Machine-learning estimates, not calculations

According to ML-predicted HSE06, the Ti-on-C substitution and H at an interstitial site on neighbouring sites in 4H-SiC (remark: shallow levels aren't counted) has a +2/+1 level relative to the VBM of 0.24 eV.
According to ML-HSE06, a nearest-neighbor pair of a vacancy on the Te site and Ta in place of one Zn atom in zinc-blende ZnTe (remark: shallow levels aren't counted) has a location of ε(0/-1) above the valence band edge of 1.84 eV.
According to estimated HSE06, In on Hf's site next to Zr on Hf's site in o-HfO2 (Pca21) (remark: shallow levels aren't counted) has a E(0/-1) − E_VBM of 0.61 eV.
According to ML-estimated HSE06, the 1NN complex of one Co atom in an interstitial position with the C_La substitutional defect in rhombohedral LaAlO3 (remark: shallow levels aren't counted) has a transition level above valence band (+3/+2) of 2.03 eV.
At the ML-predicted HSE06 level, a complex of calcium in place of one gallium atom and phosphorus at a gallium site in beta-Ga2O3 (C2/m) (remark: shallow levels aren't counted) shows a transition level for +1/-1 relative to the VBM of 4.04 eV.
At the ML-estimated HSE06 level, the Se_S-Si_W complex in 2H-WS2 (P63/mmc) (remark: shallow levels aren't counted) shows a E(-1/-2) − E_VBM of 0.75 eV.
At the estimated HSE06 level, the Be_Al-Fe_Al complex in α-Al2O3 (remark: shallow levels aren't counted) shows a +3/+2 charge-state transition energy above the VBM of 0.04 eV.
At the surrogate HSE06 level, a complex of Lu substituting for Ti and Sn substituting for Ti in anatase TiO2 (remark: shallow levels aren't counted) shows a transition level above valence band (0/-1) of 0.95 eV.